Please note that all values here are machine-learned estimates of the indicated method's results, not actual calculations or measurements. Some random noise has been added.

The ML-estimated r2SCAN result for the interfacial dopant segregation energy of the Cl_i defect at the interface between Au and Ge(001) (remark: an idealized interface) is about -2.1 eV.
For a system consisting of Zn occupying one Si site where NbB (relaxed from COD 1511254) meets Si(001) (remark: an idealized interface), the ML-estimated r2SCAN bulk-to-interface transfer energy (dopant energy at the best interface site minus that in the semiconductor) is -2.05 eV.
The segregation energy per atom (most stable interface position minus a position inside the semiconductor) obtained with ML-estimated r2SCAN for Ru on Ge(111) with Te at a site normally held by Ge at the interface (remark: an idealized interface) is -2.4 eV.
The solute segregation energy (energy with the dopant at its preferred interface site less that with it in the semiconductor) for a single Zn interstitial at the interface between ScAs and Si(001) (remark: an idealized interface), according to ML-estimated r2SCAN, is -1.4 eV.
Here the dopant segregation energy for a single Sc interstitial at the interface that Si(110) forms with Cu (remark: an idealized interface) is given by ML-estimated r2SCAN as -1.7 eV.
Within ML-estimated r2SCAN, the minimum segregation energy (interface minus semiconductor interior, at the most favourable site) for interstitial Hf at an interface site in the LaGe/Si(110) stack (remark: an idealized interface) comes to -2.5 eV.
The interfacial segregation energy that ML-estimated r2SCAN assigns to RuO2 on Si(001) with a single N interstitial at the interface (remark: an idealized interface) is -3.6 eV.
According to ML-estimated r2SCAN, the interfacial dopant segregation energy for one Al atom in place of a host Ge atom at the buried interface of PtSi-covered Ge(110) (remark: an idealized interface) equals about -1.6 eV.
For Mg occupying one Si site at the plane of contact between CaAl2 (relaxed from COD 1010450) and Si(111) (remark: an idealized interface), the segregation energy per dopant atom at the ML-estimated r2SCAN level of theory is about -2.07 eV.
In the ML-estimated r2SCAN description of P on the Si sublattice at the plane of contact between Ta5B6 and Si(110) (remark: an idealized interface), the best-site segregation energy (interface minus semiconductor interior) is -1.5 eV.
ML-estimated r2SCAN | an interstitial B atom where ZrGe meets Si(001) (remark: an idealized interface) | segregation energy | about -4.63 eV
ML-estimated r2SCAN predicts the interfacial segregation energy for substitutional As on the Ge site in the interfacial region of amorphous Lu0.8Nb0.2O1.7/Ge(001) (remark: an idealized interface; a learned potential made the glass) to be 0.09 eV.
ML-estimated r2SCAN predicts the best-site segregation energy (interface minus semiconductor interior) for Se on the Si sublattice placed at the Ti2In5-on-Si(001) interface (remark: an idealized interface) to be -2.4 eV.
For Se on the Si sublattice at an interface site in the Hf2Au/Si(110) stack (remark: an idealized interface), ML-estimated r2SCAN gives the dopant segregation energy (positive if the dopant prefers the semiconductor interior to every interface site) as about -2.1 eV.
